| crystal | space group | theory | shear modulus [GPa] |
|---|---|---|---|
| Mg4Ni2GeO8 | I4/mmm | ML-r²SCAN+U | 112 |